A fitted model's guesses for real and hypothetical materials (not calculations).

When monoclinic ThCu$_{4}$Ag [No. 5] is calculated with ML-r²SCAN, the ΔE$_{f}$ is -0.14 eV per atom.
When rhombohedral In$_{14}$Ga$_{13}$Sb$_{2}$P$_{27}$ [No. 146] is calculated with ML-r2SCANh, the ΔE$_{f}$ is -0.39 eV per atom.